Properties predicted by machine learning for known or invented materials (not calculations).

crystal, space group, case, method, remark, result
Mg2SnGeO6, "Iba2, No. 45", -, ML-r2SCAN+rVV10, -, m_h* 3 m_e
V2O5 (vanadium oxide), "Pmmn, No. 59", "(001) facet, from the bulk band edges", ML-HSE06, -, E_vac − E_VBM 9.6 eV
intermetallic Ba4Y3Sc9Ir4, "C2/m, No. 12", -, ML-r2SCAN, -, heat of formation -0.4 eV atom⁻¹
InNbO4 (indium niobium oxide), "P21/c, No. 14", "(001) facet, from the bulk band edges", ML-r2SCAN, -, E_vac − E_VBM 7.2 eV
BaBi2B4O10, "P21/c, No. 14", substitutional La impurity at the Ba site, ML-DD-RSH-CAM, further charges may be stable, (0/+) defect level above the top of the valence band 4.5 eV
Ti4CTe5, C2/m, (001) surface, ML-r2SCAN+rVV10, -, work function Φ 5.0 eV
Cu2CdGeTe2S2, "C2/c, No. 15", -, ML-r2SCAN+rVV10, without LO-TO splitting, ω_max(Γ) 341 cm⁻¹
BaZr(PO4)2, P-3m1, -, ML-r2SCAN, -, m_h* 4 m_e